Estimates, from a fitted model

Columns: ML-estimated band gap energy [electronvolts]; ML-estimated isotropic shear modulus [gigapascals]; ML-estimated Debye θ [kelvins]
Rh0.95Ir0.05P4 | 0.43 98 531
AsAgZnS4 | 2.11 17.8 242
Cs2Ge3MgS8 (P2_12_12_1) | 3.16 11.0 203
MoP2S6 | 1.82 14.4 225
P2Pb3Se8 | 1.63 12.7 152
Cd2O6VY | 3.09 42.8 377
Nd2Ni2O3Se2 | 1.00 44.0 277
K2Cd0.48Hg5.52S7 | 1.71 13.5 157
BiClSe | 1.52 12.7 149
BNb2O8Sm | 4.17 59 462
Ag2Cs2S9Si3Sr | 3.03 12.2 203
Br2Ca0.75Cd0.25 | 5.40 9.8 167
Pd0.5Pt0.5Se2 | 0.69 26.3 208
BiBrHgO2 | 2.61 18.6 161
AgBHg2Te4 | 0.54 15.7 147
Ag2In2Si0.95Sb0.05S6 (Cc) | 2.38 17.3 218
S0.08Se0.92 | 1.94 9.4 152
AgLaO3 | 1.47 47.1 342
F2H8O4Sr | 7.51 13.7 362
CdCs4I6 | 4.22 5.2 95.7
Br3FKNbO5 | 2.85 12.9 205
Br2Ca2O2Zn | 4.49 26.1 286
Eu0.8Zn0.2Ga2Te4 | 1.23 16.2 173
ClInO4Sb2 | 2.79 30.2 288